Estimates, from a fitted model

# ML-estimated fundamental gap [electronvolts]; ML-estimated formation enthalpy [eV/atom]; ML-estimated shear modulus G [gigapascals]; ML-estimated Debye temperature Θ_D [K]
Br2KLi 7.03, -1.9, 9.7, 190
Cs2RbVCl6 2.54, -2.1, 7.8, 160
YbMg2As2 1.08, -1.1, 39.0, 310
Ag2CdCo3Ga2S8 2.04, -0.60, 24.3, 270
SnSe0.62S0.38 0.94, -0.48, 20.8, 200
Rb2MnS0.4Se1.6 2.52, -1.3, 10.0, 170
K2In2.4Gd0.6AgSe6 1.87, -1.0, 13.1, 170
Ge0.22Sn0.78S 1.27, -0.49, 19.8, 230